## film of tetragonal diplatinum silicide (112) on orthorhombic AlGaN2(100) [wurtzite (11-20)], fit 3
ML-r2SCAN+rVV10 results
remark: this method failed a lab check
work of separation per unit area: 2.1 J/m^2

## film of titanium disilicide (021) [Cmcm] on trigonal MgO2H2(0001)
ML-r2SCAN+rVV10 results
remark: this method failed a lab check
work of separation per unit area: 0.3 J/m^2

## P63/mmc InGaO3(0001) on P63/mmc Al5C3N(0001)
ML-r2SCAN+rVV10 results
remark: this method failed a lab check
work of separation per unit area: 1.2 J/m^2

## film of cubic ruthenium monosilicide (110) on cubic indium phosphide (110)
ML-r2SCAN+rVV10 results
remark: this method failed a lab check
work of separation per unit area: 2.0 J/m^2

## film of cubic potassium oxide (110) on CsCl-type HoRh(110)
ML-r2SCAN+rVV10 results
remark: this method failed a lab check
work of separation per unit area: 1.5 J/m^2

## film of cubic ScPdSb(100) on B1 magnesium oxide (100)
ML-r2SCAN+rVV10 results
remark: this method failed a lab check
work of separation per unit area: 0.6 J/m^2

## film of cubic chromium nitride (100) on rhombohedral KDyS2(0001)
ML-r2SCAN+rVV10 results
remark: this method failed a lab check
work of separation per unit area: 0.3 J/m^2

## film of monoclinic Pd7Se2(001) on cubic gallium antimonide (100)
ML-r2SCAN+rVV10 results
remark: this method failed a lab check
work of separation per unit area: 2.3 J/m^2

## film of tetragonal barium ditelluride (101) on orthorhombic calcium zirconate (100)
ML-r2SCAN+rVV10 results
remark: this method failed a lab check
work of separation per unit area: 0.9 J/m^2

## film of MAX-phase Zr2InN(0001) on tetragonal strontium molybdate (101)
ML-r2SCAN+rVV10 results
remark: this method failed a lab check
work of separation per unit area: 1.7 J/m^2

## Fm-3m Ag(111) on P4/mmm FePd(001)
ML-r2SCAN+rVV10 results
remark: this method failed a lab check
work of separation per unit area: 3.0 J/m^2

## film of hexagonal magnesium(0001) on fcc copper(110)
ML-r2SCAN+rVV10 results
remark: this method failed a lab check
work of separation per unit area: 2.4 J/m^2

## film of antifluorite dirhodium phosphide (100) on rhombohedral sodium lutetium sulfide (10-11)
ML-r2SCAN+rVV10 results
remark: this method failed a lab check
work of separation per unit area: 1.6 J/m^2

## film of cubic barium sulfide (100) on tetragonal barium peroxide (110), fit 2
ML-r2SCAN+rVV10 results
remark: this method failed a lab check
work of separation per unit area: 0.5 J/m^2

## Fm-3m Pd(111) on Pna21 CdP2(010)
ML-r2SCAN+rVV10 results
remark: this method failed a lab check
work of separation per unit area: 2.4 J/m^2

## film of tetragonal Si3Ge(210) [diamond structure (310)] on monoclinic InGa3N4(010) [wurtzite (11-20)]
ML-r2SCAN+rVV10 results
remark: this method failed a lab check
work of separation per unit area: 2.2 J/m^2